Predictions of a model fitted to DFT for materials that may not exist (not calculations)

1. CaBeZn₂O₄ (Pna2₁), V_O⁰, O-rich chemical potentials: ML-r2SCAN formation enthalpy 4.82 eV
2. MgHfIr₄Zn₂ (P4/mmm): ML-PBEsol room-temperature resistivity 6.0 μΩ-cm
3. Na2Ni7O14 (P-1), (01-1) surface: ML-r2SCAN specific surface energy 0.68 J m-2
4. Ba₃Al₂P₄ (Pnma): ML-r2SCAN+rVV10 electron band mass 1.00 m0
5. GaYN₂ (Pmc2₁), (110) slab, from the bulk band edges: ML-r2SCAN valence band maximum below the vacuum level 3.75 eV
6. YRhBi (Pnma): ML-r2SCAN ΔE_f -0.80 eV per atom
7. CuZn(110) on In2O3(110) (bixbyite structure): ML-r2SCAN+rVV10 with HSE06 band edges φ_Bn -0.07 eV
8. Rb₂NpSnSe₄ (P2/m): ML-r2SCAN+rVV10 (remark: without LO-TO splitting) top zone-centre optical mode 196 1/cm